Formula	Space group	System	Theory	Remark	Result
AuHf4MoNbRu	P3m1	-	ML-r2SCAN meta-GGA	-	sunlight absorbed by an opaque piece 39 %
Ag2F12OZr3	R-3m	-	ML-r2SCAN shifted to the HSE06 gap	-	direct absorption at 589 nm 0 per μm
F2Mg	P4_2/mnm	-	ML-r2SCAN meta-GGA	-	electron mass (in the ab plane) 0.6 m_e
Lu2FeSe4	Fd-3m	-	ML-r2SCAN and HSE06	-	birefringence 0.00
LaRhIrGa2	I-4m2	-	ML-r2SCAN meta-GGA	-	resistivity times mean free path 15 ×10⁻¹⁶ Ω m²
AgBa2RhSn12	P4/mmm	-	ML-r2SCAN meta-GGA	-	transverse sound speed 1.5 km/s
Au5Nb3	Ibam	-	ML-r2SCAN meta-GGA	-	lowest plasma frequency 3.0 eV
Ca2Te3Zn	Cc	zinc-on-tellurium antisite defect	ML-HSE06 hybrid DFT	further charges may be stable	transition level below conduction band (0/-1) 0.8 eV
LaLiO2	P6_3/mmc	-	ML-r2SCAN meta-GGA	-	electron density of states mass 2.2 m_e
W11H7Cl3N2O	P-1	-	ML-r2SCAN+rVV10	-	predicted least direct gap 1.0 eV
BrInN2Sn	P2_1/m	-	ML-r2SCAN+rVV10 shifted to the HSE06 gap	-	refractive index at long wavelengths 2.3
CuLiMnP2Sm	P-3m1	-	ML-r2SCAN meta-GGA	-	density 5.6 g/cm³
YNi4Cu8	I4/mmm	-	ML-r2SCAN meta-GGA	-	density 8.6 g/cm³
AlBa2Na	P4/mmm	-	ML-r2SCAN meta-GGA	probably metallic, and in good metals electrons carry most of the heat	minimum lattice thermal conductivity 0.29 W/(m K)
Ag3Au4Pt	Immm	-	ML-r2SCAN meta-GGA	-	interband ε2 (3 eV) 8
LiCuSb	P4/nmm	-	ML-r2SCAN meta-GGA	-	elastic constant (C12) 35 GPa
CoGa(110) (Pm-3m)/RbO(011) (Immm) contact	-	-	ML-r2SCAN+rVV10 with HSE06 band edges	this method failed a lab check	hole barrier 0.9 eV
Au3NiPt2Rh6	P4/mmm	-	ML-r2SCAN meta-GGA	-	plasmonic quality −ε1/ε2 at 633 nm 0.9
gallium germanium telluride (0001) (R-3m) with an AlGaAs2(100) (P-4m2) [zincblende (110)] overlayer	-	-	ML-r2SCAN+rVV10	-	interface dipole 0.2 eV
ZrCrNi2C	P4/mmm	-	ML-r2SCAN meta-GGA	-	elastic constant (C44) 72 GPa
NaBH3	P21/c	-	ML-r2SCAN shifted to the HSE06 gap	-	onset of direct absorption at 1 per μm 6.6 eV
Ca2O25Sr3Ti6V4(110) surface	Cc	-	ML-r2SCAN meta-GGA	-	predicted gap at face 0.5 eV
Cr3O4	P-6m2	-	ML-r2SCAN meta-GGA	-	largest atomic moment 2.8 μB
Np2O18Pb3Pt3Te	P2_1/c	-	ML-r2SCAN with spin–orbit coupling	-	valence spin splitting coefficient α 0.000 eV Å